compound, space group, system, method, result
F24Gd2Hf3Np3V2Y2, R3m, -, ML-r2SCAN+U, effective mass (holes) 11.9 m_e
Zr10Ti10Cd4Hg6C5N10, Pmmn, (001) surface, ML-DFT (r2SCAN), workfunction 4.38 eV